Task: estimate the ML-r2SCAN result for tetragonal Ir₂InGa in P4/mmm, No. 123.
Answer: average interband ε₂ between 800 and 2500 nm 18.2

Q: What does ML-r2SCAN give for rhombohedral BaSrAs₄Au₄ in R3m, No. 160?
A: The average interband ε₂ between 800 and 2500 nm is 15.8.

Task: estimate the ML-r2SCAN result for La2Ni3AuCu4 in P-4m2.
Answer: average interband ε₂ between 800 and 2500 nm 42.7

Task: estimate the ML-r2SCAN result for hexagonal Sc₃NiCu₂Ga₃ in P-62m, No. 189.
Answer: average interband ε₂ between 800 and 2500 nm 26.6

Q: What does ML-r2SCAN give for tetragonal Sr₂MgTi₇Co₈ in I4/m, No. 87?
A: The average interband ε₂ between 800 and 2500 nm is 30.1.

Q: What does ML-r2SCAN give for Ca2AlO4 in I4/mmm?
A: The average interband ε₂ between 800 and 2500 nm is 6.7.

Task: estimate the ML-r2SCAN result for monoclinic YCu₆Zn₆ in C2/m, No. 12.
Answer: average interband ε₂ between 800 and 2500 nm 60.9

Q: What does ML-r2SCAN give for cubic Ta₂MnCo in Fm-3m, No. 225?
A: The average interband ε₂ between 800 and 2500 nm is 25.7.

Task: estimate the ML-r2SCAN result for BaYSe in P3m1.
Answer: average interband ε₂ between 800 and 2500 nm 17.9

Q: What does ML-r2SCAN give for monoclinic Y₆AsP₃Se₂ in C2/m, No. 12?
A: The average interband ε₂ between 800 and 2500 nm is 0.5.

Task: estimate the ML-r2SCAN result for monoclinic Ba₂Mg₃Sn₈Au₉ in C2/c, No. 15.
Answer: average interband ε₂ between 800 and 2500 nm 48.0

Q: What does ML-r2SCAN give for hexagonal Ca₂Ag₃Pd₆ in P-62m, No. 189?
A: The average interband ε₂ between 800 and 2500 nm is 32.1.